Every entry in this file is a machine-learned estimate of what the listed functional would return, not a calculated or measured result. Some random noise has been added.

Surrogate HSE06 pairwise binding energy for a single Ti interstitial and the Pt_i defect side by side in Y2O3 (remark: all defects neutral): 2.7 eV.
Applied to monolayer MoSe2 with an added W atom on top of the layer sitting right next to an adsorbed Sc atom, surrogate HSE06 gives the pair binding strength (energy by which the neutral pair lies below its separate neutral constituents) as 1.90 eV.
For reference, the surrogate HSE06 pair binding energy for the Fe adatom adjacent to the B-on-W substitution in monolayer WSe2 (remark: all defects neutral) is 4.6 eV.
Using surrogate HSE06, we find that the pair binding energy (neutral charge states, negative if unbound) for the first-neighbour pair formed by substitutional Si on the O site and an interstitial N atom in hexagonal La2O3 is 4.33 eV.
Here the defect-pair binding energy (all species neutral, positive for attraction) for Na at a site normally held by Si next to substitutional Te on the O site in SiO2 (P3221) is given by surrogate HSE06 as about 7.05 eV.
The surrogate HSE06 prediction for the defect binding energy (pair and separate parts all uncharged, positive means bound) of an extra Pt atom between lattice sites and Cl on the C sublattice on neighbouring sites in 3C-SiC is 2.4 eV.
Turning to the Sr_W substitutional defect next to one Zn atom in an interstitial position in bulk 2H-WS2, the surrogate HSE06 pairing energy (isolated neutral defects minus neutral pair, positive if bound) amounts to 2.02 eV.
